Surrogate-model predictions for known or invented materials (not first-principles results).

[ML-r2SCAN+rVV10] Ca₂SnTe₅ (Cm): estimated electronic band gap = 0.05 eV
[ML-r2SCAN+rVV10] amorphous Hf oxynitride with 44% N (remark: a learned potential made the glass): mass density = 10.09 g/cc
[ML-r2SCAN] YIrAs (F-43m): estimated electronic band gap = 0.00 eV
[ML-r2SCAN+rVV10] Rb4AgAuP2 (C2/m): electron band mass = 0.39 m0
[ML-r2SCAN+rVV10] amorphous La22S70Te8 (remark: a learned potential made the glass): formation energy per atom = -1.02 eV per atom
[ML-r2SCAN+rVV10] GeS₂ (Fdd2): bulk modulus K = 20.4 GPa
[ML-HSE06] Ba₂NbMoO₆ (P2₁/c): estimated electronic band gap = 1.40 eV
[ML-r2SCAN] Y₈ZnIn₃Ga₈ (P2₁/m): unscreened plasma frequency = 2.35 eV